Mo<sub>3</sub>Ta<sub>2</sub> (No. 166) by ML-GGA-PBEsol → bulk modulus B<sub>0</sub> 253 GPa
P6<sub>3</sub>/mmc PdTe(10-10) contact to P3<sub>1</sub>21 BiPO<sub>4</sub>(10-10) by ML-r2SCAN+rVV10 with HSE06 band edges (remark: this method failed a lab check) → electron Schottky barrier 1.94 eV